Properties predicted by machine learning for real and hypothetical materials

[ML-r2SCAN with hybrid band edges] amorphous Zr0.8Sr0.2O1.1N0.47 on 4H-SiC (remark: a learned potential made the glass; this method failed a lab check): CBO (insulator relative to the semiconductor) = -0.11 eV
[ML-r²SCAN] Y2C on SiGe(001): energy per unit interface area = -0.75 J/m^2
[ML-r2SCAN+rVV10] C6H6N2O2 (No. 14): enthalpy of formation = -0.26 eV per atom
[ML-r2SCAN+rVV10] bilayer of MnSb2Se4 (remark: this method failed a lab check): work of adhesion = 0.307 J/m^2